Machine-learning estimates, not calculations

[ML-estimated r2SCAN+rVV10] β-Ta2N (11-2-1)/tetragonal SrGa4 (101): work of separation = 2.51 J/m²
[ML-estimated r2SCAN+rVV10] face-centered cubic Pd (110)/α-CaF2 (110) (remark: this method failed a lab check: work of separation): work of separation = 0.9 J/m²